{"compound": "LaNi2Al9", "space_group": "No. 141", "system": "neutral La-site vacancy (V_La), under lanthanum-rich conditions", "method": "ML-DFT (r2SCAN)", "defect formation energy [eV]": 2.7}
{"compound": "LaCu4Si3", "space_group": "No. 123", "system": "(001)-oriented surface", "method": "ML-DFT (r2SCAN)", "work function [eV]": 2.3}
{"compound": "Rh2In", "space_group": "No. 62", "method": "ML-DFT (r2SCAN)", "E_f [eV/atom]": -0.3}
{"compound": "PbHf0.5Sn0.5O3/potassium niobate heterostructure (substrate: BaSn0.75Ge0.25O3(001))", "method": "an ML model of a dielectric-dependent hybrid + spin-orbit coupling", "remark": "this method failed a lab check", "ΔE_c (KNbO3 relative to PbHf0.5Sn0.5O3) [eV]": -1.1}
{"compound": "Pd3Ta gate electrode on a-HfO2", "method": "ML-DFT (r2SCAN)", "remark": "a learned potential made the glass", "work of separation with slabs frozen at the interface geometry [J m⁻²]": 1.6}
{"compound": "BaSrTiSe4", "space_group": "No. 11", "method": "ML-r2SCAN+rVV10", "hole eff. mass [m_0]": 0.9}
{"compound": "ordered Mn2Co4IrAs0.5P0.5", "space_group": "No. 123", "method": "ML-DFT (r2SCAN)", "bulk modulus K [GPa]": 217}
{"compound": "amorphous SiO2/HfO2 with a mixed-oxide dipole layer (50% Li, 50% Ga)", "method": "ML-DFT (r2SCAN)", "remark": "a learned potential made the glass; this method failed a lab check; the HfO2 is largely crystalline", "threshold voltage shift [V]": -0.52}